Machine-learning estimates, not calculations

Calculations on P at a Zr site beside Be on the Hf site in Hf0.5Zr0.5O2 in hafnia's polar orthorhombic form, with Hf and Zr in alternate (001) planes with estimated HSE06 yield an energy released by the reaction Be_Hf(0) + P_Zr(+1) → Be_Hf–P_Zr(+1) of 1.04 eV.
With estimated HSE06, we obtain for an interstitial N atom adjacent to the Li interstitial in wurtzite GaN in P63mc a defect-pair binding energy for Li_i(+1) + N_i(+1) → Li_i–N_i(+2) of -0.36 eV.
Calculations on Zr substituting for Al and Y occupying one Al site on neighbouring sites in corundum (Al2O3) with surrogate HSE06 yield a defect-pair binding energy for Y_Al(0) + Zr_Al(0) → Y_Al–Zr_Al(0) of 0.36 eV.
With surrogate HSE06, we obtain for In on the Si sublattice as a nearest neighbour of Na on the Ge sublattice in zinc-blende SiGe in F-43m (an ordered alloy) a stabilization energy of the pair in In_Si(-1) + Na_Ge(-1) → In_Si–Na_Ge(-2) of 0.24 eV.
With ML-estimated HSE06, we obtain for the Na_Zn-Si_O pair in wurtzite ZnO in P63mc a fixed-charge binding energy for Na_Zn(-1) + Si_O(+1) → Na_Zn–Si_O(0) of 1 eV.
Calculations on the C interstitial directly beside a vacant O site in HfSiO4 in I41/amd with ML-predicted HSE06 yield a Fermi-level-dependent binding energy at mid-gap of 2.74 eV.
Calculations on the first-neighbour pair formed by Al substituting for Hf and a single Na interstitial in monoclinic HfO2 in P21/c with surrogate HSE06 yield a pair binding energy (Al_Hf(-1) + Na_i(+1) → Al_Hf–Na_i(0)) of 1.06 eV.
With ML-predicted HSE06, we obtain for Mg occupying one C site paired with the Te_C substitutional defect at nearest-neighbour distance in C in Fd-3m a fixed-charge binding energy (q = +2) of 4.25 eV.
Calculations on a complex of an Y substitutional on Ge and the vanadium interstitial in α-quartz germania in P3₁21, #152 with ML-predicted DFT-HSE06 yield a complex binding energy for neutral defects (positive if bound) of 4.34 eV.
With ML-estimated HSE06, we obtain for a fluorine atom at an interstitial site beside substitutional arsenic on the gallium sublattice in cubic GaAs a E_B (neutral) of 1.23 eV.
Calculations on a nearest-neighbor pair of a Ni_i interstitial and aluminum substituting for indium in bixbyite In2O3 in Ia-3 with ML-HSE06 yield an energy lowering upon pairing, Al_In(0) + Ni_i(0) → Al_In–Ni_i(0) of 0.35 eV.
Calculations on a Bi atom occupying a Si site next to Nb replacing a Si atom in 4H-SiC with estimated HSE06 yield a pair binding energy for a Fermi level at the valence band's top of -0.31 eV.